Estimates for ideal, clean interfaces

At the estimated r2SCAN+rVV10 level, R-3m HgIn(01-12) on Fddd TiGe2(010) shows a work of separation of 1.3 J/m².

At the estimated r2SCAN+rVV10 level, Pnma sodium pentasulfide (110) on top of P42/mnm tin dioxide (100) shows a work of separation of 0.6 J/m².

According to estimated r2SCAN+rVV10, Imm2 copper germanium telluride (101) on top of R-3m PdCoO2(0001) has a work of separation of 2.8 J/m².

At the estimated r2SCAN+rVV10 level, Pm-3m TmIn3(100) on top of Fm-3m copper(111) shows a work of separation of 2.5 J/m².

According to estimated r2SCAN+rVV10, Cmc21 Ge2ON2(100) on top of P63mc gallium nitride (11-20) has a work of separation of 2.2 J/m².

At the estimated r2SCAN+rVV10 level, R-3c IrF3(10-14) on I-42d SiO2(001) shows a work of separation of 2.3 J/m².

At the estimated r2SCAN+rVV10 level, Fm-3m silver(100) on top of P63mc lead iodide (0001) (remark: this method failed a lab check: work of separation) shows a work of separation of 0.4 J/m².

At the estimated r2SCAN+rVV10 level, Pm-3m MgPd(100) on R-3m Y2C(0001) shows a work of separation of 3.4 J/m².

At the estimated r2SCAN+rVV10 level, P63/mmc thallium(10-11) on top of F-43m beryllium sulfide (110) (remark: this method failed a lab check: work of separation) shows a work of separation of 0.4 J/m².

According to estimated r2SCAN+rVV10, Fm-3m thorium mononitride (100) on top of P63/mmc technetium(10-11) has a work of separation of 3.3 J/m².

At the estimated r2SCAN+rVV10 level, Im-3m Na(110) on P21/c La2Si2O7(001) (remark: this method failed a lab check: work of separation) shows a work of separation of 0.9 J/m².

At the estimated r2SCAN+rVV10 level, P6222 niobium digermanide (0001) on top of Fm-3m palladium(111) shows a work of separation of 4.1 J/m².